Formula & Functional & Result \\
\hline
P-3m1 CaZn2P2(0001) on R-3 MgTiO3(0001) & ML-r2SCAN+rVV10 with HSE06 band edges & VBO (CaZn$_{2}$P$_{2}$ − MgTiO$_{3}$) 3.51 eV \\
tetragonal MgSiAs$_{2}$ (101)/cubic InP (110) heterojunction & ML-r2SCAN+rVV10 with HSE06 band edges & VBO (MgSiAs$_{2}$ − InP) 0.21 eV \\
P2/c InNbO4(010) on P3121 AlPO4(10-10) & ML-r2SCAN+rVV10 with HSE06 band edges & VBO (InNbO$_{4}$ − AlPO$_{4}$) 2.18 eV \\
cubic Ar (110)/cubic PbSe (100) heterojunction, coincidence cell 3 & ML-r2SCAN+rVV10 with HSE06 band edges & VBO (Ar − PbSe) -6.49 eV \\